Estimated by a model fitted to DFT

Compound, Case, Functional, Result
3C-CSi, "diffusion of C-site Y via C vacancies, doubly negative", estimated r2SCAN meta-GGA, migration barrier 4.72 eV
monoclinic HfO2, Ti_Hf–Br_O complex, ML-HSE06 hybrid DFT, pairing energy for Br_O^{0} + Ti_Hf^{-1} -> (Br_O-Ti_Hf)^{-1} (energy cost of separating the pair) 1.23 eV